Estimates, from a fitted model

The ML-estimated lattice constant c of Au1 F1 O3 Pb2 [P6_3/m] is close to 0.4901 nm.